Estimates, from a fitted model

For each compound: ML-estimated band gap [electronvolts]; ML-estimated formation enthalpy [eV/atom]; ML-estimated hardness [gigapascals]; ML-estimated thermal conductivity [W/(m K)]
KRbPtI6: 1.30 -0.85 0.64 0.57
BiOBr0.9I0.1: 2.29 -1.16 1.29 0.88
WSe1.88O0.12: 1.55 -0.67 4.39 19.7
SnAu2O3F2 (P31m): 1.74 -1.05 3.85 3.52
Bi1.6Sb0.4Te2Se: 0.24 -0.20 0.90 0.83
BaH2O4Si: 6.88 -2.53 3.49 1.93
Ag2B2Eu2Ga2Se9: 2.09 -0.89 2.48 0.85
K6Ni2O5: 1.47 -1.40 1.95 1.62
K2PdBr2.59Cl1.41: 1.71 -1.48 0.73 1.07
Mn0.94Zn0.06WO4: 2.83 -2.25 5.8 2.93
P2S6Zr: 2.41 -0.81 1.79 2.84
CuO3Ti: 2.52 -2.30 6.7 4.08
AlGa4Sb5: 0.93 -0.24 4.30 13.2
C18H14Cs2N2Mo2: 2.22 0.02 2.55 2.47
Na0.11K0.89Ag2PS4: 2.91 -0.59 1.62 0.481
Ba2Cr2Fe2O11: 1.40 -2.18 4.07 2.37
Zr0.95Ge0.05W2O8: 4.03 -2.59 5.1 3.91
Gd5AgO8: 4.19 -3.35 7.3 1.94
Ba5MgMn6MoO15: 2.04 -2.58 6.3 2.06
Yb3O4F (Cmcm): 4.09 -3.81 8.1 3.59
Mg0.5Ba0.5TiSe3: 0.34 -1.48 2.36 0.440
K3NdV2S8: 1.78 -1.37 1.57 1.02
Gd2O5Se2Ti2: 1.17 -3.07 5.7 2.44
BiLa2NiO6: 1.12 -2.53 7.2 1.61
Zn1.2Cd1.8As2: 0.43 -0.18 1.95 1.48
Au0.04Ca0.96I2: 5.37 -1.80 0.61 1.29
CdNi2SiTe4: 0.68 -0.29 2.71 1.57
In0.45P0.5Ga0.55As0.5: 1.51 -0.40 5.7 8.3
Be0.3Zn0.7O (P63mc): 4.21 -2.18 6.7 15.6
Gd5S12SePb4: 1.56 -1.53 1.97 0.76
Rb4CdSb2Cl12 (R-3m): 2.97 -1.58 0.84 0.411
BaNb2Rb2Te11: 0.80 -0.70 1.29 1.02